A fitted model's guesses for known or invented materials

We ran ML-RPBE on a (001)-oriented Ba1 C1 Mn1 surface (space group P4/nmm) and found that its oxygen adsorption energy calculated with the RPBE functional is -1.76 eV. When the interface of LaGa₀.₂₅Sc₀.₇₅O₃ with BaSnO₃, strained to K₀.₅Ag₀.₅TaO₃ (001) is calculated with an ML model of a dielectric-dependent hybrid with spin–orbit coupling (remark: this method failed a lab check), the conduction band lineup (BaSnO₃ measured from LaGa₀.₂₅Sc₀.₇₅O₃) is -3.47 eV. We ran ML-DFT (r2SCAN) on the ScGa/ZnTe (110) metal-semiconductor junction and found that its interface energy is -0.17 J/m^2. When a bilayer of Li₂CrSe₄ is calculated with ML-r²SCAN+rVV10 (remark: this method failed a lab check), the work of separation W_sep is 0.302 J/m^2. When Ga3 Pt1 Sr1 (space group I4mm) is calculated with ML-DFT (r2SCAN), the ħω_p is 5.59 eV. We ran ML-r²SCAN+rVV10 on hexagonal NbN (101̄0) on top of ScPdSb (100) (remark: this method failed a lab check) and found that its W_sep is 1.46 J/m^2. When a (221)-oriented Ba3 O9 Sm4 surface (space group C2/m) is calculated with ML-DFT (r2SCAN) (remark: 4f levels left out), the ionization potential is 4.21 eV. We ran ML-DFT (r2SCAN) on F24 Li4 Rb4 Sn3 Zr1 (space group P3̄1c) and found that its predicted band gap is 6.62 eV. When Al at the Zn position (AlZn) in In2 P4 Sn1 Zn1 (space group I4̄2m) is calculated with ML-hybrid DFT (HSE06) (remark: further charges may be stable), the E(+1/0) - E_VBM is 1.46 eV. When Ho5Cu3Ag2S10 (space group Pnma) is calculated with ML-DFT (r2SCAN), the ε∞ is 7.35. When P1 Pb3 Zr5 (space group P6₃/mcm) is calculated with ML-DFT (r2SCAN), the predicted band gap is 0.00 eV. When Ba3 Mo1 O6 (space group Cmc2₁) is calculated with ML-DFT (r2SCAN), the ε∞ is 3.58. When the crystalline MoWC₂/a-ZrO₂ interface is calculated with ML-DFT (r2SCAN) (remark: a learned potential made the glass), the unrelaxed work of separation is 1.54 J/m^2. We ran ML-DFT (r2SCAN) on the (101) facet of rhodium diantimonide (RhSb₂) (space group Pnnm) and found that its E_ads(H) from r2SCAN is -0.12 eV. When a bilayer of Bi₂Te₃ is calculated with ML-r²SCAN+rVV10 (remark: this method failed a lab check), the work of separation W_sep is 0.301 J/m^2. We ran ML-hybrid DFT (HSE06) on Ni at the Mg position (NiMg) in Ge1 Mg2 N4 Sn1 (space group Pmn2₁) (remark: further charges may be stable) and found that its E(0/-1) - E_VBM is 2.80 eV. When Al1 Ba1 Se3 (space group P3̄1m) is calculated with ML-DFT (r2SCAN), the heat of formation is -1.39 eV/atom. We ran ML-DFT (r2SCAN) on La1 N2 P1 Zr2 (space group P3̄m1) and found that its predicted band gap is 0.00 eV. We ran an ML model of a dielectric-dependent hybrid with spin–orbit coupling on the interface of KNbO₃ with SrZrO₃, strained to SrTiO₃ (001) (remark: this method failed a lab check) and found that its valence band lineup (KNbO₃ measured from SrZrO₃) is 0.34 eV. We ran ML-DFT (r2SCAN) on Au3 Ir3 Mn1 Sn3 (space group R3̄m) and found that its predicted band gap is 0.00 eV. We ran ML-DFT (r2SCAN) on Bi1 Gd3 O7 (space group P1̄) and found that its average lattice thermal conductivity κL at 300 K without isotope scattering (Boltzmann transport equation, r2SCAN) is 2.85 W m⁻¹ K⁻¹. We ran ML-hybrid DFT (HSE06) on Br1 In1 S3 (space group C2/m) and found that its predicted band gap is 2.09 eV. We ran ML-HSE06 with spin-orbit coupling where it matters, over all directions on Mo1 N4 Sr3 (space group Pmn2₁) and found that its CBM effective mass is 1.22 m0. We ran ML-hybrid DFT (HSE06) on CsK2BAs2 (space group C2/c) and found that its predicted band gap is 2.19 eV.